Estimates, from a fitted model

Columns: ML-estimated electronic dielectric constant; ML-estimated coefficient of thermal conductivity [W/(m K)]; ML-estimated band gap energy [eV]
CsO3 is 2.50, 0.85, 2.47
Sr2BeH8O7 is 2.61, 1.53, 6.09
molybdenum tungsten sulfide (Mo0.7W0.3S2) is 11.9, 74, 1.99
nickel indium selenide (NiIn2Se4) is 8.5, 2.41, 0.97
C2/m Na8Te3 is 4.58, 5.7, 2.37
monoclinic manganese iron bismuth oxide (Mn2.1Fe4.9BiO12) (#8) is 6.2, 3.66, 1.72
Y3V3P2O17 is 3.75, 4.32, 3.37
HgCl0.06Br0.94 is 4.93, 0.429, 2.67
tetragonal samarium nickel oxide (Sm2NiO4) (#139) is 4.77, 3.14, 3.23
neodymium manganese cobalt selenide (Nd2MnCoSe6) is 11.5, 0.99, 0.64
rhombohedral barium dysprosium gallium oxide (BaDy2Ga2O7) (#155) is 3.69, 2.60, 4.71
Li2Sb2Ni3Rh6O18 is 5.5, 3.79, 1.85
samarium bismuth oxide (Sm3Bi5O12) is 5.1, 1.40, 2.87
sulfur tetrabromide is 4.99, 0.98, 2.40
Ca-Sm-Bi compound Ca3.44Sm0.56Bi3 is 12.5, 0.95, 0.27
potassium scandium bromide (KSc2Br7) is 3.29, 0.89, 4.06
LiF0.8O0.2 is 2.03, 9.9, 9.24
H5As is 2.85, 3.50, 6.71
sodium thallium chloride (Na3Tl2Cl5) is 3.10, 0.65, 4.59
IrNO4 is 5.8, 5.5, 1.84
erbium zirconium lead fluoride (ErZrPbF9) is 2.69, 0.86, 5.99
SrCd2N1.88Sb0.12 is 8.5, 4.84, 0.96
ZrH4 is 7.3, 14.0, 2.61
thallium aluminum sulfide (TlAlS2) is 6.0, 1.05, 2.74
Li2O4SiPb is 3.69, 2.16, 4.41
P-3m1 Sc2PtS4 is 7.9, 3.71, 1.26
TbHf3P3Br3Cl3 is 5.8, 1.42, 1.52
lithium nickel fluoride (LiNiF3) is 2.18, 4.29, 5.41
TbFeS3 is 9.8, 1.71, 0.78
beryllium cobalt telluride (BeCo2Te4) is 18.7, 2.62, 0.21
gallium indium phosphide (Ga0.41In0.59P) is 9.2, 14.2, 1.85
C3K is 2.81, 12.8, 3.93